Predictions of a model fitted to DFT for materials that may not exist.

The (100) face of cubic SnAgW2 (space group Fm-3m, cubic) was studied in ML-r²SCAN+rVV10, where its surface formation energy equals 1.43 J m⁻².

The (010) face of orthorhombic Cu2SrO3 (space group Cmmm, orthorhombic) was studied in ML-r2SCAN, where its surface formation energy equals 0.88 J m⁻².

Within ML-r2SCAN, the (321) face of cubic Hg3Ca4Sb (space group Im-3m, cubic) is found to have a surface formation energy of 0.68 J m⁻².

The (100) face of orthorhombic As2O3F4 (space group Pcca, orthorhombic) was studied in ML-r²SCAN+rVV10, where its surface formation energy equals 0.14 J m⁻².